* rhombohedral Ga₄ZnRh₂Ca (#166): ML-DFT-r2SCAN average interband contribution to Im(ε) in the 800–2500 nm range 30.4
* CsBeCrS3 (Cmcm): ML-r²SCAN+rVV10 shifted to the HSE06 gap ideal solar cell efficiency η (thickness L = 0.5 μm, direct absorption) 14.5 %